Crystal, Method, Remark, ρ [g cm⁻³]
ZrFeB metallic glass (atomic ratio Zr:Fe:B = 72:20:8), ML-r²SCAN, a learned potential made the glass, 6.6